Rough figures, taken from calculations and perturbed at random.

In the approximate DFT-r2SCAN description of a complex of a lithium atom occupying an aluminum lattice site and a magnesium atom occupying an aluminum lattice site in AlN, the (1−/2−) thermodynamic transition level above the valence band edge is 1.00 eV.
As for a complex of an arsenic substitutional and an arsenic substitutional in Ge, the (2+/1+) thermodynamic transition level below the conduction band edge with approximate DFT-HSE06 comes out at about -0.03 eV.
According to approximate DFT-HSE06, the association energy for neutral pair from neutral constituents (positive if bound) for a complex of an antimony atom occupying a tin lattice site and a tantalum atom occupying a tin lattice site in rutile SnO₂ equals -0.74 eV.
The entry for the interface of Si0.75Ge0.25 on Si(001) (remark: the alloy is an ordered stand-in) records the approximate DFT-r2SCAN CBM of Si₀.₇₅Ge₀.₂₅ relative to Si as 0.0 eV.
When a complex of a silicon atom occupying an aluminum lattice site and an aluminum monovacancy in AlAs (remark: Si_Al–v_Al can rearrange into a lower defect; v_Al can rearrange into a lower defect) is treated with approximate DFT-HSE06, the association energy for EF at the CBM (positive if bound) is 1.22 eV.
The approximate DFT-r2SCAN prediction for the lowest energy found relative to the nearest-neighbour configuration for defects 3.83 Å apart in charge state 0 of a complex of a nitrogen atom occupying an oxygen lattice site and a silicon atom occupying an indium lattice site in bixbyite In₂O₃ (No. 206) is 0.07 eV.
For an YPd₃/In₂AsP(001) Schottky contact (remark: this method failed its lab check), the p-type SBH expected from approximate r²SCAN with HSE06 band edges is 0.7 eV.
Modelling diffusion of interstitial silicon in zinc-blende BN (No. 216, q = 0) (remark: At the highest saddle the closed shell isn't the lowest electronic state) with approximate DFT-r2SCAN, one finds that the three-dimensional migration energy is 6.30 eV.
Here the association energy for (Hᵢ–Oᵢ)¹⁻ formed from Hᵢ¹⁺ + Oᵢ²⁻ (positive if bound) for a complex of hydrogen in an interstitial position and the oxygen self-interstitial in β-Ga₂O₃ is given by approximate DFT-HSE06 as about 2.2 eV.
This section concerns B for Si in plane 5 (site 8, with 4 Si as neighbours) at a contact of amorphous Ti0.50Si0.50 on Si, wide sample 1, whose segregation energy relative to the bulk in approximate r²SCAN (Ansatz, on VASP's structure) is -0.72 eV.
This section concerns a complex of a tin atom occupying a silicon lattice site and potassium in an interstitial position in quartz (SiO₂) (No. 154) (remark: the host may rearrange around Sn_Si–K_i(0)), whose metastable (1+/0) thermodynamic transition level below the conduction band edge in approximate DFT-HSE06 is about 2.7 eV.
